Surrogate-model predictions

* ZrTe3(001) with a Cu(110) overlayer: surrogate r2SCAN+rVV10 ideal work of separation 1.32 J/m^2
* I4/mmm In(001) on I4/mmm Sr4As2O(001): surrogate r2SCAN+rVV10 (remark: this method failed a lab check: work of separation) ideal work of separation 0.86 J/m^2
* B-terminated Ta2B(001)–Pt3Sn(111) interface: surrogate r2SCAN+rVV10 (remark: this method has passed no lab check, and failed one on pairs that react) ideal work of separation 3.64 J/m^2
* NiS(11-20) with a TaSe3(001) overlayer: surrogate r2SCAN+rVV10 ideal work of separation 0.46 J/m^2
* VIr3(100) with a bcc W(111) overlayer: surrogate r2SCAN+rVV10 ideal work of separation 5.68 J/m^2
* Pm-3m FeCo(110) on Fd-3m Mg2GeO4(110): surrogate r2SCAN+rVV10 (remark: this method failed a lab check: work of separation) ideal work of separation 1.81 J/m^2
* BaO-terminated BaSnO3(001)–CuPd(110) interface: surrogate r2SCAN+rVV10 (remark: this method failed a lab check: a work of adhesion's change between two substrates) ideal work of separation 0.9 J/m^2
* Fd-3m MgCu2(110) on Fm-3m Cu(110): surrogate r2SCAN+rVV10 ideal work of separation 3.57 J/m^2
* Imm2 Cu2GeTe3(121) on Fm-3m Rb2S(111): surrogate r2SCAN+rVV10 (remark: this method failed a lab check: work of separation) ideal work of separation 0.5 J/m^2
* GeSe(001) with a CuGaSe2(110) overlayer: surrogate r2SCAN+rVV10 ideal work of separation 0.45 J/m^2
* ThO2(110) with a V(100) overlayer: surrogate r2SCAN+rVV10 (remark: this method failed a lab check: work of separation) ideal work of separation 1.66 J/m^2
* Pm-3m TiIr3(100) on Pnma Pd3B(001): surrogate r2SCAN+rVV10 ideal work of separation 4.24 J/m^2